These calculated values have been blurred a little, so none is exact

## α-quartz SiO2, substitutional magnesium on the silicon sublattice paired with a F_i interstitial
approximate HSE06 results
remark: Mg_Si–F_i(+2) can rearrange into a lower defect; the host may rearrange around Mg_Si–F_i(+2); Mg_Si–F_i can rearrange into a lower defect; the host may rearrange around Mg_Si(+1); a lower state of Mg_Si(+1) may be missing; F_i(+1) can rearrange into a lower defect; F_i can rearrange into a lower defect
binding energy (positive if they attract) (Mg_Si(+1) + F_i(+1) → Mg_Si–F_i(+2)): 1.26 eV

## 4H-SiC, C interstitial beside substitutional B on the C sublattice
approximate HSE06 results
remark: B_C–C_i(+3) has rearranged away from the named sites
charge-conserving binding energy for B_C(+1) + C_i(+2) → B_C–C_i(+3): 5.13 eV

## silicon, Li_i interstitial beside a B_Si substitution
approximate HSE06 results
binding energy, neutral complex from neutral partners: 1.29 eV

## monoclinic HfO2 (P21/c), Ti substituting for Hf beside N substituting for O
approximate HSE06 results
+3/+2 thermodynamic level (from VBM): 2.18 eV

## monoclinic ZrO2, Y atom occupying a Zr site
approximate HSE06 results
remark: the host may rearrange around Y_Zr(+1)
ε(+1/0) referenced to the valence band edge: 0.25 eV